Task: estimate the ML-DFT (r2SCAN) result for the (001) surface of GeSiTe3 (P-1).
Answer: E_vac − E_VBM 5.51 eV

Q: What does ML-hybrid DFT (HSE06) give for the (10-12) surface of NiRuF6 (P-31c) (from the bulk band edges)?
A: The E_vac − E_VBM is 8.74 eV.

Task: estimate the ML-r²SCAN with HSE06's shift result for amorphous La52Ti48 oxide (remark: a learned potential made the glass; this method failed a lab check).
Answer: estimated band gap energy by the Tauc method 4.57 eV

Task: estimate the ML-DFT (r2SCAN) result for trigonal AuPdRhSb (P-3).
Answer: unscreened plasma frequency 4.42 eV

Task: estimate the ML-DFT (r2SCAN) result for glassy 57Nb2O5-31K2O-9B2O3-3Al2O3 (mol%) (remark: a learned potential made the glass).
Answer: static dielectric constant 14.2

Q: What does ML-r²SCAN+rVV10 give for orthorhombic CGaIn (Cmcm)?
A: The bulk modulus B is 86 GPa.

Task: estimate the ML-DFT (r2SCAN) result for ZnNpF6 (Fm-3m).
Answer: elastic shear modulus 28.1 GPa

Q: What does ML-DFT (r2SCAN) give for the (11-1) surface of monoclinic In2O6ScTe (C2/c)?
A: The E_surf is 0.54 J m-2.

Task: estimate the ML-DFT (r2SCAN) result for monoclinic Ac2MgS6Ti (P21/c).
Answer: effective mass of electrons 1.86 m_e

Q: What does ML-DFT (r2SCAN) give for a film of Ta2Se on 6H-SiC(0001)?
A: The energy per unit interface area is 1.32 J m-2.

Task: estimate the ML-DFT (r2SCAN) result for the (010) surface of orthorhombic Fe3NiRh2 (Cmmm).
Answer: E_surf 2.27 J m-2

Task: estimate the ML-r²SCAN+rVV10 result for the CoSi2(110)–1L-BiOCl interface.
Answer: unrelaxed separation energy per unit area 0.27 J m-2

Task: estimate the ML-r²SCAN+rVV10 result for Nd6WO12 (R-3).
Answer: static k value 22.0

Q: What does ML-DFT (r2SCAN) give for Ca4Al2InGePd4 (Ibam)?
A: The elastic shear modulus is 22.5 GPa.

Task: estimate the ML-DFT (r2SCAN) result for orthorhombic CoGe2YZn (Pmma).
Answer: unscreened plasma frequency 3.21 eV

Task: estimate the ML-r²SCAN+rVV10 with HSE06 band edges result for the Zn(0001)–1L-WSSe (S side down) interface (remark: this method failed a lab check).
Answer: n-type barrier height 0.37 eV

Q: What does ML-r²SCAN+rVV10 with HSE06 band edges give for the anti-Ruddlesden-Popper Ca4P2O(110)/cubic ZnSe(110) heterojunction?
A: The valence band offset ΔEv (positive if lower in ZnSe) is 1.13 eV.

Task: estimate the ML-r²SCAN+rVV10 result for orthorhombic LiPrTe3Zn (Cmcm).
Answer: mh 0.54 m_e

Task: estimate the ML-r²SCAN with HSE06 band edges result for a film of WGe2 on AlGaN2(0001) (remark: this method failed a lab check).
Answer: n-type barrier height 1.98 eV

Task: estimate the ML-r²SCAN+rVV10 result for triclinic Cl2H28NbO6Se28 (P-1).
Answer: formation energy per atom -0.38 eV/atom

Q: What does ML-r²SCAN+rVV10 give for Cc Cu2GeSe3(010) on C2/m NbAs2(10-1), fit 2 (remark: this method failed a lab check)?
A: The work of separation W_sep is 0.73 J m-2.

Task: estimate the ML-DFT (r2SCAN) result for rhombohedral lithium titanium phosphate.
Answer: effective mass of electrons 12.3 m_e

Q: What does ML-HSE06 + SOC give for the Mg0.25Cd0.75Te/Ga0.375In0.625As heterojunction (substrate: Cd0.4375Mg0.5625Te(001)) (remark: this method failed a lab check)?
A: The conduction band offset ΔEc (positive if lower in Cd0.75Mg0.25Te) is -1.35 eV.

Q: What does ML-r²SCAN+rVV10 give for trigonal AlCd2LiSe4 (P3)?
A: The mh is 1.27 m_e.